Estimates, from a fitted model

Columns: ML-estimated bulk modulus [GPa]; ML-estimated formation energy [eV/atom]; ML-estimated shear modulus [GPa]; ML-estimated Vickers hardness H_V [GPa]
GaBr, 18.3, -0.72, 10.6, 0.50
Mo4AgS8 [R3m], 87, -0.80, 37.4, 4.85
Se₃P₂O₁₄, 33.9, -1.22, 25.0, 3.88
MgZr3O, 117, -1.25, 62, 6.6
holmium vanadium bismuth oxide (HoV₂BiO₈), 118, -2.55, 42.8, 5.3
potassium rubidium beryllium carbide (KRbBeC₂), 26.5, -0.04, 13.4, 2.83
Se₃Cu₁₃, 99, -0.07, 31.6, 1.84
Zn0.9Fe0.1Se, 62, -0.80, 26.0, 1.78
Ho₂Co₀.₀₅₃₄Ni₁.₇₂₆₆Mg intermetallic, 68, -0.34, 27.6, 3.75
dysprosium titanium sulfide (Dy₂Ti₂S₇), 87, -1.85, 40.8, 3.41
Ti₃Pt₀.₃₇Au₀.₆₃ intermetallic, 156, -0.48, 69, 7.9
GeGa₂S₄, 30.9, -0.75, 19.5, 2.40
strontium barium germanide (SrBaGe), 28.7, -0.59, 15.3, 1.48
Sr0.75Ca0.25, 13.3, -0.02, 6.0, 0.420
gold palladium telluride (Au₀.₆Pd₀.₄Te₂), 49.7, -0.15, 22.2, 1.58
ScIr3, 248, -0.62, 121, 3.48
SrMgC₂O₆ [R3̄, #148], 84, -2.43, 40.8, 3.77
Ge₃Mo₂O₈, 58, -1.86, 38.1, 7.5
calcium zinc silicide (CaZnSi), 60, -0.46, 42.4, 4.08
chromium cadmium sulfide (CrCd₂S₄), 59, -0.74, 22.4, 2.68
SmCoSi₂.₅₅C₀.₄₅, 131, -0.63, 81, 7.5
RbSi2Ag7O8 [C2/m], 70, -1.29, 16.3, 2.70
Ge₀.₀₅Si₀.₉₅O₂, 43.5, -3.08, 43.3, 11.1
lanthanum gallium oxide (La₃Ga₅O₁₂), 138, -2.85, 59, 10.2